Rough figures, taken from calculations and perturbed at random.

The approximate r2SCAN meta-GGA number for the segregation energy normalised per defect of a Σ7(123) grain boundary in Ir with P in hole 2 and N in hole 3 is -1.5 eV.
The entry for Zn diffusing interstitially in monoclinic zirconia (No. 14, neutral charge state) records the approximate r2SCAN meta-GGA migration barrier at least along [0 1 0] as about 2.35 eV.
In the case of As diffusing interstitially in monoclinic hafnium oxide (No. 14, 3+ charge state), the Em (3D, upper bound) from approximate r2SCAN meta-GGA is 3.3 eV.
Here the change in the band offsets of AlN relative to GaN for the Mn-for-Al or Mn-for-Ga substitution at the heterointerface of AlN on (0001)-oriented GaN (2.85×10¹⁴ atoms/cm²) (remark: a nearly equal site gives another shift) is given by approximate r2SCAN meta-GGA as about -0.18 eV.
With approximate HSE06+SOC, the hole barrier from the first layer into the second layer for In0.5Al0.375Ga0.125P/Al0.5Ga0.5As, pseudomorphic on GaAs(001) is -0.49 eV.
The approximate HSE06 hybrid DFT functional places the [0 0 1] migration barrier for Mo migration by the interstitial mechanism in Al2O3 (R-3c, corundum, charge +2, unpaired electrons: 2) (remark: 1 of the search's elastic bands or relaxations gave no result, which could hide a lower path) at about 3.13 eV.
